Surrogate-model predictions

When Nb₄N₅(001) covered by TiSe(101̄0) is calculated with surrogate r2SCAN+rVV10, the ideal work of separation (W_sep) is 1.09 J m-2.